Estimates for ideal, clean interfaces

At the surrogate r²SCAN+rVV10 level, Al(001) in contact with Mo-terminated SrMoO3(001) (cubic perovskite structure) (remark: this method has passed no lab check, and failed one on pairs that react) shows an ideal work of separation of 2 J m⁻².
At the surrogate r²SCAN+rVV10 level, P4/nmm LaCuOSe(100) on Fm-3m LiI(110) shows an ideal work of separation of 0.6 J m⁻².
According to surrogate r²SCAN+rVV10, rhombohedral Ba2BiSbO6(01-12) covered by rocksaline MgMoN2(10-12) has an ideal work of separation of 1 J m⁻².
At the surrogate r²SCAN+rVV10 level, orthorhombic PtGe2(110) covered by orthorhombic PtSi(011) shows an ideal work of separation of 1.9 J m⁻².
At the surrogate r²SCAN+rVV10 level, chalcopyrite AgInTe2(001) covered by cubic SrS(100) shows an ideal work of separation of 0.3 J m⁻².
According to surrogate r²SCAN+rVV10, hexagonal MoN(11-20) covered by trigonal TiTe2(0001) has an ideal work of separation of 1.2 J m⁻².
According to surrogate r²SCAN+rVV10, I4/mmm CaO2(001) on P42/mnm GeO2(100) has an ideal work of separation of 0.4 J m⁻².
According to surrogate r²SCAN+rVV10, orthorhombic Ni2Ge(001) covered by TiSi2(021) (Cmcm) has an ideal work of separation of 3.9 J m⁻².
According to surrogate r²SCAN+rVV10, Pm-3m CuAu3(100) on Pm-3m YbIn(100) has an ideal work of separation of 2.9 J m⁻².
According to surrogate r²SCAN+rVV10, orthorhombic MgB4(001) covered by tetragonal Ti5Se4(110) (remark: this method failed a lab check: work of separation) has an ideal work of separation of 1.4 J m⁻².
According to surrogate r²SCAN+rVV10, Pm-3m TmAu(110) on Pm-3m HoHg(100) has an ideal work of separation of 2.3 J m⁻².
According to surrogate r²SCAN+rVV10, I4/mmm ZrAl3(001) on Pm-3m BaMoO3(100) has an ideal work of separation of 3 J m⁻².